Machine-learning estimates, not calculations

According to ML-predicted HSE06, a N_i interstitial beside an extra, interstitial nitrogen atom in m-HfO2 has a fixed-charge binding energy for N_i(-3) + N_i(-1) → N_i–N_i(-4) of -0.04 eV.
According to ML-estimated HSE06, a single Ga atom replacing O in the first coordination shell of the Zr vacancy in baddeleyite (ZrO2) has a stabilization energy of the pair in Ga_O(+1) + v_Zr(-4) → Ga_O–v_Zr(-3) of 3.46 eV.
According to surrogate HSE06, chlorine substituting for carbon next to a lithium interstitial in 3C-SiC has a fixed-charge binding energy for Cl_C(+2) + Li_i(+1) → Cl_C–Li_i(+3) of -0.69 eV.